Estimated by a model fitted to DFT

{"compound": "SmSI(0001) deposited on tin selenide (100) (Pnma)", "method": "estimated r2SCAN+rVV10", "separation work [J/m2]": 0.2}
{"compound": "tantalum(110) deposited on Ta3AlC2(0001)", "method": "estimated r2SCAN+rVV10", "separation work [J/m2]": 5.7}
{"compound": "Pnma NiSi(001) on Fmmm Rb2P3(111)", "method": "estimated r2SCAN+rVV10", "remark": "this method failed a lab check: work of separation", "separation work [J/m2]": 1.1}
{"compound": "tantalum monoboride (001) deposited on LiGa(100)", "method": "estimated r2SCAN+rVV10", "separation work [J/m2]": 2.8}
{"compound": "zinc gallate (100) deposited on silver sulfate (011)", "method": "estimated r2SCAN+rVV10", "separation work [J/m2]": 1.1}
{"compound": "P63/mmc Ti2AlC(0001) on P-3m1 MgBe2N2(0001)", "method": "estimated r2SCAN+rVV10", "remark": "this method failed a lab check: work of separation", "separation work [J/m2]": 3.3}
{"compound": "aluminum(110) deposited on hexagonal molybdenum ditelluride (0001)", "method": "estimated r2SCAN+rVV10", "remark": "this method failed a lab check: work of separation", "separation work [J/m2]": 0.5}
{"compound": "P63mc ZnO(11-20) on I4/mmm XeF2(101)", "method": "estimated r2SCAN+rVV10", "separation work [J/m2]": 0.5}
{"compound": "R-3m LiPb(01-12) on C2/m Ga4GeO8(001)", "method": "estimated r2SCAN+rVV10", "remark": "this method failed a lab check: work of separation", "separation work [J/m2]": 1.5}
{"compound": "Pm-3m HoTl(110) on Pm-3m TbHg(110)", "method": "estimated r2SCAN+rVV10", "separation work [J/m2]": 2.4}
{"compound": "nickel arsenide (10-11) deposited on barium zinc oxysulfide (010)", "method": "estimated r2SCAN+rVV10", "remark": "this method failed a lab check: work of separation", "separation work [J/m2]": 0.9}
{"compound": "Pm-3n Nb3Te(111) on P-3m1 Sb2Te(0001)", "method": "estimated r2SCAN+rVV10", "separation work [J/m2]": 2.4}
{"compound": "Hf3Si2(100) deposited on iron(100)", "method": "estimated r2SCAN+rVV10", "separation work [J/m2]": 3.8}
{"compound": "Rh(111) on VSi2(0001) (C40 structure)", "method": "estimated r2SCAN+rVV10", "remark": "this method has passed no lab check, and failed one on pairs that react", "ideal work of separation (W_sep) [J/m2]": 4.8}
{"compound": "tungsten(110) on Si-terminated W5Si3-structured pentamolybdenum trisilicide (110)", "method": "estimated r2SCAN+rVV10", "remark": "this method has passed no lab check, and failed one on pairs that react", "ideal work of separation (W_sep) [J/m2]": 4.3}
{"compound": "tantalum disilicide (10-10) deposited on RbO(011)", "method": "estimated r2SCAN+rVV10", "remark": "this method failed a lab check: work of separation", "separation work [J/m2]": 1.4}